Estimated by a model fitted to DFT

Crystal; Space group; Case; Method; Remark; Result
TiC; Fm-3m; Cr migration by the vacancy mechanism, rock-salt, on Ti's site, paired with a vacancy of Ti; estimated r2SCAN; -; migration barrier 5.06 eV
cassiterite (tin dioxide); -; B incorporated on the Sn sublattice adjacent to B incorporated on the Sn sublattice; ML-estimated HSE06; -; binding energy E_b for Fermi energy at mid-gap (> 0 is attractive) 0.37 eV
zinc-blende SiGe; F-43m; As on Si's site next to F on Si's site, an ordered alloy; ML-predicted HSE06; -; binding energy E_b for neutral defects (> 0 is attractive) 1.08 eV
β-gallium oxide; -; Be interstitial defect adjacent to C incorporated on the O sublattice; ML-estimated HSE06; -; binding energy E_b for C(O)⁰ + Beᵢ⁺² ⇌ (C(O)-Beᵢ)⁺² (> 0 is attractive) 0.23 eV
monoclinic ordered Hf₀.₅Zr₀.₅O₂; Pc; Y incorporated on the Hf sublattice adjacent to Be incorporated on the Hf sublattice, compositionally ordered alloy; surrogate HSE06; -; binding energy E_b for Be(Hf)⁰ + Y(Hf)⁻¹ ⇌ (Be(Hf)-Y(Hf))⁻¹ (> 0 is attractive) 1.03 eV
α-quartz silica; -; K interstitial defect adjacent to Sn incorporated on the Si sublattice; ML-HSE06; shallow levels aren't counted; (+1/-1) charge transition level above the VBM 4.98 eV
cubic zinc sulfide; F4̄3m; migration of the Si(Zn)–V(Zn) pair, zinc-blende, q=-2; surrogate HSE06; -; migration barrier 1.85 eV
cubic cadmium telluride; F4̄3m; Pt diffusing interstitially, zinc-blende, q=+2; ML-estimated r2SCAN; -; migration barrier 0.83 eV
tetragonal SrTiO3; I4/mcm; Mo on Sr's site next to a vacancy of Ti; estimated HSE06; -; binding energy E_b for Mo(Sr)⁺⁴ + V(Ti)⁻⁴ ⇌ (Mo(Sr)-V(Ti))⁰ (> 0 is attractive) 1.31 eV
tetragonal zirconia; P4₂/nmc; In diffusing interstitially, tetragonal, q=+3; ML-predicted r2SCAN; -; migration barrier 2.11 eV
YOF; R-3m; Br migration by the interstitial mechanism, rhombohedral, charge +1; estimated HSE06; -; migration barrier 1.25 eV
2H-aluminum nitride; -; Fe interstitial defect adjacent to S incorporated on the N sublattice; ML-predicted HSE06; shallow levels aren't counted; (0/-1) charge transition level above the VBM 5.59 eV
beta-silicon carbide; -; H interstitial defect adjacent to a Cl interstitial defect; surrogate HSE06; -; binding energy E_b for Clᵢ⁺¹ + Hᵢ⁻¹ ⇌ (Clᵢ-Hᵢ)⁰ (> 0 is attractive) 1.53 eV
diamond-cubic germanium; Fd3̄m; substitutional Zn adjacent to substitutional S; ML-predicted HSE06; -; binding energy E_b for S(Ge)⁺² + Zn(Ge)⁻² ⇌ (S(Ge)-Zn(Ge))⁰ (> 0 is attractive) 1.73 eV
orthorhombic hafnium oxide; Pca2₁; Na interstitial defect adjacent to Al incorporated on the Hf sublattice; surrogate HSE06; shallow levels aren't counted; (0/-1) charge transition level above the VBM 5.89 eV
Si2N2O; Cmc21; Te on O's site next to interstitial Cl; estimated HSE06; -; binding energy E_b for Te(O)⁺² + Clᵢ⁺¹ ⇌ (Te(O)-Clᵢ)⁺³ (> 0 is attractive) 0.03 eV